amorphous Al34As34Y32 oxide / ML-HSE (remark: a learned potential made the glass) / estimated gap with tail states 5.0 eV
Se₇₂Ge₂₁Te₇ glass / ML-HSE (remark: a learned potential made the glass) / estimated gap without tail states 2.2 eV
amorphous As39Si10Te51 / ML-r2SCAN+D3 (remark: a learned potential made the glass) / estimated gap without tail states 1.1 eV
S₇₄Te₁₄Si₁₂ glass / ML-HSE (remark: a learned potential made the glass) / estimated gap without tail states 2.4 eV
amorphous Al73Si14Mg13 oxide / ML-r²SCAN (remark: a learned potential made the glass) / estimated gap with tail states 4.1 eV
GeO₂-Sc₂O₃ glass (molar ratio 95.3:4.7) / ML-HSE (remark: a learned potential made the glass) / estimated gap with tail states 4.8 eV
La₀.₅₆Ta₀.₄₄O₁.₂N₀.₄₉ glass / ML-r²SCAN (remark: a learned potential made the glass) / estimated gap with tail states 3.0 eV
Al₀.₇₉Sc₀.₂₁O₁.₂₇N₀.₁₆ glass / ML-HSE (remark: a learned potential made the glass) / estimated gap with tail states 4.5 eV
amorphous As32Te44S24 / ML-r2SCAN+D3 (remark: a learned potential made the glass) / estimated gap without tail states 1.2 eV
Y₂O₃-MgO-TeO₂ glass (molar ratio 26.6:38:35.4) / ML-HSE (remark: a learned potential made the glass) / estimated gap with tail states 4.2 eV
SiO₂-Al₂O₃-Ta₂O₅ glass (molar ratio 88.3:6.7:5) / ML-r²SCAN (remark: a learned potential made the glass) / estimated gap with tail states 4.1 eV
Te₆₈Sb₂₆Ga₆ glass / ML-r2SCAN+D3 (remark: a learned potential made the glass) / estimated gap without tail states 0.9 eV
Te₇₁Ge₁₇Si₁₂ glass / ML-r2SCAN+D3 (remark: a learned potential made the glass) / estimated gap without tail states 1.0 eV
amorphous As17Ga83 / ML-r2SCAN+D3 (remark: a learned potential made the glass) / estimated gap without tail states 1.7 eV
As₄₆S₄₂Sb₁₂ glass / ML-r2SCAN+D3 (remark: a learned potential made the glass) / estimated gap without tail states 1.7 eV
SiO₂-La₂O₃-MgO glass (molar ratio 59.6:24.2:16.1) / ML-HSE (remark: a learned potential made the glass) / estimated gap with tail states 5.7 eV
amorphous Ge20Si12Se39As29 / ML-HSE (remark: a learned potential made the glass) / estimated gap without tail states 2.0 eV
Si₀.₆₆Sr₀.₁₈Sc₀.₁₆O₁.₂₄N₀.₃₃ glass / ML-HSE (remark: a learned potential made the glass) / estimated gap with tail states 4.5 eV
Ga₂O₃-La₂O₃-Al₂O₃ glass (molar ratio 51:41:8) / ML-r²SCAN (remark: a learned potential made the glass) / estimated gap with tail states 3.7 eV
As₅₆Se₁₉Ge₁₈Te₇ glass / ML-r2SCAN+D3 (remark: a learned potential made the glass) / estimated gap without tail states 1.3 eV
Te₆₉Se₂₀Ga₇As₄ glass / ML-r2SCAN+D3 (remark: a learned potential made the glass) / estimated gap without tail states 0.9 eV
Ge₄₅Se₂₇Te₂₂As₆ glass / ML-HSE (remark: a learned potential made the glass) / estimated gap without tail states 1.5 eV
SiO₂-Ta₂O₅-MgO glass (molar ratio 65.9:13.6:20.5) / ML-r²SCAN (remark: a learned potential made the glass) / estimated gap with tail states 3.9 eV
Al₂O₃-Ta₂O₅-SiO₂-SrO glass (molar ratio 46:31:15.9:7.1) / ML-r²SCAN (remark: a learned potential made the glass) / estimated gap with tail states 3.9 eV